Surrogate-model predictions for real and hypothetical materials (not simulated directly):

Calculations on amorphous Ta-Sb (24 at.% Sb, balance Ta) with ML-r2SCAN+rVV10 (remark: a learned potential made the glass) yield an E_form of 0.1 eV per atom. Calculations on amorphous yttrium niobium strontium oxide (Nb/(Y+Nb+Sr) = 0.21, Sr/(Y+Nb+Sr) = 0.12) with ML-r2SCAN with HSE06's shift (remark: a learned potential made the glass; this method failed a lab check) yield an estimated optical band gap (Tauc) of 4.6 eV. Calculations on ZrO2 covered by PdSb with ML-r2SCAN meta-GGA (remark: a learned potential made the glass; this method failed a lab check) yield a gate electrode EWF of 4.7 eV. With ML-r2SCAN+rVV10 with HSE06 band edges, we obtain for Mg on In's site in In2AsP in R3m (remark: further charges may be stable) a (0/-) level relative to the valence band maximum of 0.0 eV. With ML-r2SCAN+rVV10, we obtain for bilayer TaFeTe3 (remark: this method failed a lab check) an interlayer separation energy of 0.33 J m⁻². Calculations on a Ti (10-10) contact to 1L-MoSSe (S side down) with ML-r2SCAN+rVV10 yield a Wad (unrelaxed) of 4.6 J m⁻². Calculations on Fm-3m CsF(100) on Fm-3m PaN(111) with ML-r2SCAN+rVV10 (remark: this method failed a lab check) yield a work of interfacial separation of 1.1 J m⁻². Calculations on MgZr2ScC2Se2 in No. 148 with ML-r2SCAN meta-GGA yield an estimated VBM–CBM gap of 0.0 eV. Calculations on LaGa0.75Sc0.25O3/KNbO3 on KTaO3(001) with an ML model of a dielectric-dependent hybrid with spin–orbit coupling (remark: this method failed a lab check) yield a band offset CBM(KNbO3) − CBM(LaGa0.75Sc0.25O3) of -3.4 eV. With an ML model of a dielectric-dependent hybrid with spin–orbit coupling, we obtain for BaHf0.25Sn0.75O3/BaSnO3 on Ba0.5Sr0.5TiO3(001) (remark: this method failed a lab check) a band offset VBM(BaHf0.25Sn0.75O3) − VBM(BaSnO3) of 0.0 eV. Calculations on the yttrium telluride Y2Te3 in No. 71 with ML-r2SCAN+rVV10 yield a formation enthalpy of -1.7 eV per atom. With ML-r2SCAN with HSE06's shift, we obtain for amorphous aluminum silicon barium oxide (Si/(Al+Si+Ba) = 0.4, Ba/(Al+Si+Ba) = 0.1) (remark: a learned potential made the glass; this method failed a lab check) an estimated optical band gap (Tauc) of 6.3 eV. With ML-r2SCAN+rVV10, we obtain for a (021) slab of copper plutonium bromide Cu2PuBr6 in No. 12 an E_vac − EF of 6.1 eV. Calculations on a (101) slab of CaRu4Pt2 intermetallic in No. 136 with ML-r2SCAN meta-GGA yield a surface formation energy of 1.9 J m⁻². With an ML model of a dielectric-dependent hybrid with spin–orbit coupling, we obtain for the β-AlGaO3/β-Al0.25In0.5Ga1.25O3 interface, pseudomorphic on β-Al0.75Ga1.25O3(001) (remark: this method failed a lab check) a band offset CBM(β-Al0.25In0.5Ga1.25O3) − CBM(β-AlGaO3) of -1.2 eV. Calculations on zinc hopping between interstitial positions in mercury zinc sulfide Hg2ZnS3 in No. 19 (ion charge: 2, path: the easiest) with ML-r2SCAN+rVV10 on a learned potential's paths yield an activation barrier for hopping of 0.5 eV. Calculations on ZrO2 covered by crystalline La3Rh, with 2 interfacial O atoms per nm² with ML-r2SCAN meta-GGA (remark: a learned potential made the glass) yield a W_sep (unrelaxed) of 4.2 J m⁻². With ML-r2SCAN+rVV10, we obtain for the cesium hafnium telluride Cs2HfTe3 in No. 14 a hole effective mass of 0.7 mₑ. With ML-r2SCAN meta-GGA, we obtain for a neutral nitrogen vacancy defect in strontium titanium nitride Sr4TiN4 in No. 2 (N-rich conditions) an energy of formation of 2.9 eV. With ML-DD-RSH-CAM, we obtain for thulium substituting for gold in potassium gold phosphide K2AuP in No. 63 (remark: further charges may be stable; 4f levels left out) a (+/0) level relative to the valence band maximum of 1.1 eV. Calculations on Ba2NdCu2NbO8 in No. 123 with ML-r2SCAN+U yield a hole effective mass of 0.6 mₑ. With ML-r2SCAN meta-GGA, we obtain for YGe/CdTe (110) an energy per unit interface area of -0.2 J m⁻². With ML-r2SCAN meta-GGA, we obtain for BeSiAsP in No. 9 (at a temperature of 300 K) an isotopically pure κph of 84 W/m·K. With ML-r2SCAN meta-GGA, we obtain for a neutral cerium vacancy defect in nickel cerium arsenide Ni3Ce2As2 in No. 166 (Ce-rich conditions) an energy of formation of 3.6 eV. With ML-r2SCAN+rVV10, we obtain for a (31-1) slab of In4Sn2Bi5 intermetallic in No. 12 a surface formation energy of 0.4 J m⁻². Calculations on nitrogen substituting for tellurium in copper hafnium telluride Cu2HfTe3 in No. 12 with ML-r2SCAN+rVV10 with HSE06 band edges (remark: further charges may be stable) yield a (0/-) level relative to the valence band maximum of 0.0 eV. With ML-r2SCAN+rVV10, we obtain for a (010) slab of aluminum nitride AlN in No. 42 (from the bulk band edges) an ionization energy of 6.1 eV. Calculations on Ti in Cu at 450 K with ML-r2SCAN meta-GGA yield a free energy of solute segregation to grain boundaries of -0.5 eV. With ML-RPBE, we obtain for a (010) slab of YMg11Pd intermetallic in No. 2 a RPBE adsorption energy of CH3 of 0.5 eV. Calculations on the hydrogen interstitial in calcium bismuth iodide Ca3BiI3 in No. 221 with an ML model of the study of a defect (r2SCAN+rVV10, against HSE06's band edges) (remark: further charges may be stable) yield a defect formation energy at mid-gap under the most favorable growth conditions of 1.5 eV. With ML-r2SCAN meta-GGA, we obtain for a (301) slab of palladium thorium antimonide PdThSb in No. 139 a surface formation energy of 1.1 J m⁻². Calculations on the TiSi2 (001) (Fddd)/tetragonal CuInSe2 (110) interface with ML-r2SCAN+rVV10 with HSE06 band edges (remark: this method failed a lab check) yield a Schottky barrier height for electrons of -0.1 eV.